Surrogate-model predictions

We ran estimated r2SCAN+rVV10 on ThNi₂(101̄1)/MoO₃(100) (remark: this method failed a lab check: work of separation) and found that its work of separation is 3.49 J m⁻².